Estimated by a model fitted to DFT

## hexagonal ZnS(0001)A on cubic Si(111)
ML-predicted r2SCAN+rVV10 results
W<sub>sep</sub>: 1.58 J/m²

## hexagonal NiSb(0001) on hexagonal BaAg<sub>5</sub>(0001)
ML-predicted r2SCAN+rVV10 results
W<sub>sep</sub>: 2.17 J/m²